Machine-learning estimates, not calculations

Pm-3m LaPd3(100) grown on Fd-3m HfW2(110) by ML-predicted r2SCAN+rVV10 → work of separation 4.69 J/m²
Fm-3m ZrN(100) grown on P4_2/m PdS(001) by ML-predicted r2SCAN+rVV10 (remark: this method failed a lab check: work of separation) → work of separation 2.45 J/m²
I-43d Y2C3(110) grown on Im-3m Fe(110) by ML-predicted r2SCAN+rVV10 → work of separation 2.34 J/m²
I-43d Cu15Si4(110) grown on Pm-3n V3Ge(110) by ML-predicted r2SCAN+rVV10 → work of separation 4.56 J/m²
Ni(001) on Ca-ended CaSnO3(010) (orthorhombic perovskite structure) by ML-predicted r2SCAN+rVV10 (remark: this method failed a lab check: a work of adhesion's change between two substrates) → work of separation 1.37 J/m²
P6_3/mmc Ti2AlC(0001) grown on Pm-3m YbPd(111) by ML-predicted r2SCAN+rVV10 → work of separation 3.56 J/m²
Fm-3m HoS(100) grown on Fm-3m NaCl(100) by ML-predicted r2SCAN+rVV10 (remark: this method failed a lab check: work of separation) → work of separation 0.87 J/m²
Pm-3m Fe4N(100) grown on P6_3/mcm Zr5Si3(10-10) by ML-predicted r2SCAN+rVV10 → work of separation 4.33 J/m²